Calculated results with some random noise added

rutile GeO2 [P42/mnm], empty Ge lattice site and one Si atom in place of a host Ge atom side by side
functional: approximate HSE06
remark: Si_Ge–v_Ge can rearrange into a lower defect; v_Ge can rearrange into a lower defect
binding energy (positive if they attract) (Si_Ge(0) + v_Ge(-2) → Si_Ge–v_Ge(-2)): 0.18 eV

Hf0.5Zr0.5O2 in hafnia's polar orthorhombic form, with Hf and Zr in alternate (001) planes, Ga substituting for Hf paired with La on the Hf site
functional: approximate HSE06
fixed-charge binding energy (q = -2): 0.21 eV